Please note that all values here are machine-learned estimates of the indicated method's results, not actual calculations or measurements. Some random noise has been added.

With exchange and correlation described by surrogate r2SCAN, the work of separation after relaxation for the CuAu(101)/rhombohedral oxyfluoride-type YOF(0001) stack with 12.9 atoms/nm² of Mg between the layers (remark: not checked against measurements) is 0.6 J/m².
For a system consisting of an interface holding a sheet density of 4.2e14 C atoms per cm² between Ru(0001) and Pd-ended PdCoO2(0001) (delafossite structure) (remark: not checked against measurements), the surrogate r2SCAN relaxed film-substrate work of separation is about 4.1 J/m2.
The value we adopt for the surrogate r2SCAN+rVV10 work of separation of the Ni(001)/O-ended PtCoO2(0001) (delafossite structure) boundary decorated with 7.3 atoms of N per square nanometre (remark: this method has passed no lab check, and failed one on pairs that react) is about 2.7 J/m2.
The surrogate r2SCAN+rVV10 value of the work of separation (relaxed, with the impurity staying on whichever surface gives the lower energy) for CuPd(110) on Mo2N(001) (anti-anatase structure) with F at 0.58 monolayer coverage where the two meet (remark: this method has passed no lab check, and failed one on pairs that react) is 0.97 J/m².
In this work, the impurity-modified work of separation for the Rh(111)/MoN(10-11) (δ-MoN structure) interface after the addition of 3.9 atoms of Mn per square nanometre (remark: not checked against measurements) at the surrogate r2SCAN level is 3.2 J/m2.
